## rhombohedral Bi2OSe2 (R3m), (01-18)-oriented surface
ML-r2SCAN+rVV10 results
surface energy per unit area: 0.52 J/m^2

## Co2NiSi6 (P-3m1), (0001) surface
ML-DFT (r2SCAN) results
surface energy per unit area: 1.47 J/m^2

## monoclinic GePtY2 (P2_1/m), (011)-oriented surface
ML-DFT (r2SCAN) results
surface energy per unit area: 1.24 J/m^2

## triclinic As8In9N (P1), (001)-oriented surface
ML-DFT (r2SCAN) results
surface energy per unit area: 0.65 J/m^2